Cmce LaOS(111) on C2/m Ga4GeO8(001) | ML-r²SCAN+rVV10 (remark: this method failed a lab check) | work of separation 1.1 J/m2